Surrogate-model predictions for materials that may not exist:

amorphous Te-S-Sb (41 at.% S and 5 at.% Sb, balance Te) by an ML model of a learned potential → mass density (ρ) 4.8 g/cc
amorphous silicon yttrium lanthanum oxide (Y/(Si+Y+La) = 0.3, La/(Si+Y+La) = 0.06) by an ML model of a learned potential → mass density (ρ) 3.4 g/cc
amorphous SiTaON (26.6 at.% Si, 8.4 at.% Ta, 46.8 at.% O and 18.2 at.% N) by an ML model of a learned potential → mass density (ρ) 3.8 g/cc
amorphous Sb74Ta13La13 oxide by an ML model of a learned potential → mass density (ρ) 5.1 g/cc